Ba3Mg4In2 (#1), (0 1 1) surface plane
functional: ML-r2SCAN meta-GGA
vacuum work function: 2.45 eV